According to ML-r2SCAN+rVV10, CsRb2TeF in P4/mmm has a predicted electronic band gap of 2.44 eV.